Estimated by a model fitted to DFT

crystal; method; remark; work of interfacial separation [J m⁻²]
P63mc PbI2(0001) on P63/mmc SrAgP(10-10); ML-estimated r2SCAN+rVV10; -; 0.3
I4/mcm Nb5Si3 (110) with a Pm-3m ScPt (110) overlayer; ML-estimated r2SCAN+rVV10; -; 3.1
P4/nmm Bi2OS2 (001) with a Fm-3m Fe3Al (110) overlayer; ML-estimated r2SCAN+rVV10; this method failed a lab check: work of separation; 2.1
P63/mmc Er (10-10) with a Cmcm TiSi2 (010) overlayer; ML-estimated r2SCAN+rVV10; -; 3.6
Pm-3m CuAu3 (100) with a Pm-3m NbIr3 (100) overlayer; ML-estimated r2SCAN+rVV10; -; 5.1
P4/mmm FePt (101) with a Fm-3m PaN (111) overlayer; ML-estimated r2SCAN+rVV10; -; 4.8
R-3m Ca2PI (10-14) with a Fd-3m PrMg2 (100) overlayer; ML-estimated r2SCAN+rVV10; this method failed a lab check: work of separation; 1
R-3m RbErS2 (10-11) with a P-3m1 CaZn2As2 (10-11) overlayer; ML-estimated r2SCAN+rVV10; -; 0.6